Estimated by a model fitted to DFT

ML-estimated HSE06 run on monoclinic ZrO2, complex of Cu in place of one Zr atom and Nb at a Zr site finished: neutral complex dissociation energy = 3.25 eV
estimated HSE06 run on zinc-blende SiGe, S_Ge substitutional defect with one Zn atom in place of a host Ge atom as its nearest neighbour, an ordered alloy finished: association energy for S_Ge(+1) + Zn_Ge(-2) → S_Ge–Zn_Ge(-1) = 0.78 eV
ML-predicted HSE06 run on 4H-SiC [P63mc], Sn_C-F_i pair finished: energy released by the reaction Sn_C(+1) + F_i(+1) → Sn_C–F_i(+2) = 0.86 eV
ML-HSE06 run on bixbyite Y2O3, substitutional Cl on the O sublattice paired with Mo substituting for Y finished: binding energy (attraction positive) for Cl_O(0) + Mo_Y(-1) → Cl_O–Mo_Y(-1) = 1.5 eV
ML-predicted HSE06 run on InGaZnO4 [P2/m], complex of Ca replacing an In atom and F replacing an O atom, an ordered alloy finished: E_B (neutral) = 3.18 eV
estimated HSE06 run on fluorite CaF2, complex of Nb replacing a Ca atom and Y in place of one Ca atom (remark: shallow levels aren't counted) finished: -1/-2 ionization level above the VBM = 9.09 eV
surrogate HSE06 run on diamond, Be_i-F_i pair finished: binding energy (positive if they attract) (Be_i(+1) + F_i(-1) → Be_i–F_i(0)) = 1.92 eV
ML-predicted HSE06 run on zinc-blende GaAs, first-neighbour pair formed by interstitial Cr and Sn at a site normally held by Ga finished: binding energy associated with Sn_Ga(+1) + Cr_i(0) → Sn_Ga–Cr_i(+1) = 0.1 eV